Surrogate-model predictions

cubic Y2O3 in Ia-3, nearest-neighbor pair of a Ti_Y substitution and tellurium in place of one oxygen atom
functional: surrogate HSE06
binding energy (positive if they attract) (Te_O(+4) + Ti_Y(+1) → Te_O–Ti_Y(+5)): 0.35 eV

zinc-blende GaP, Hf_Ga-H_i pair
functional: estimated HSE06
pair binding energy at total charge 0: 0.97 eV

monoclinic HfO2, Se atom occupying an O site beside Sc on the Hf site
functional: estimated HSE06
remark: shallow levels aren't counted
transition level below conduction band (+7/+5): 5.24 eV

2H-AlN, nearest-neighbor pair of Fe at an Al site and Ba in place of one Al atom
functional: estimated HSE06
energy gain upon Ba_Al(-1) + Fe_Al(0) → Ba_Al–Fe_Al(-1): 0.32 eV

CdTe in F-43m, migration of interstitial Pd, zinc-blende, charge 0
functional: ML-HSE06
diffusion barrier: 0.4 eV

alpha-GaN, hafnium atom occupying a gallium site beside iron at a gallium site
functional: ML-HSE06
binding energy (attraction positive) for Fe_Ga(0) + Hf_Ga(+1) → Fe_Ga–Hf_Ga(+1): 0.09 eV

wurtzite ZnO, Li_Zn-Mn_Zn complex
functional: ML-predicted HSE06
remark: shallow levels aren't counted
transition level above valence band (+1/0): 0.68 eV

InGaZnO4 in P2/m, sulfur migration by the interstitial mechanism, ordered crystalline, charge -2
functional: ML-predicted HSE06
migration barrier: 1.15 eV

Si3N4 in P63/m, Cd(i)(+2), β-phase
functional: ML-estimated r2SCAN
migration barrier: 0.08 eV

bulk 2H-WSe2, Si on W's site next to interstitial Co
functional: estimated HSE06
remark: shallow levels aren't counted
transition level above valence band (0/-1): 0.29 eV

rock-salt MgO, 1NN complex of a vacancy on the O sublattice with a vacancy left by a missing O atom
functional: ML-HSE06
equilibrium binding energy at mid-gap: -0.28 eV

bixbyite In2O3, Sc on In's site next to Ti on In's site
functional: surrogate HSE06
stabilization energy of the pair in Sc_In(0) + Ti_In(+1) → Sc_In–Ti_In(+1): 0.07 eV

cubic diamond (C), complex of B in place of one C atom and a Sc atom occupying a C site
functional: estimated HSE06
binding energy of the -2 complex: -2.82 eV

zinc-blende InP, La substituting for In next to Sr on the In site
functional: ML-predicted HSE06
remark: shallow levels aren't counted
transition level for +1/-1 relative to the VBM: 0.12 eV

4H-SiC in P63mc, Be_C substitution next to Sc in place of one Si atom
functional: ML-HSE06
remark: shallow levels aren't counted
E(-2/-3) − E_VBM: 2.9 eV

α-Al2O3, substitutional Zr on the Al site in the first coordination shell of a single Sc atom replacing Al
functional: ML-HSE06
remark: shallow levels aren't counted
-2/-3 thermodynamic level below the CBM: 0.02 eV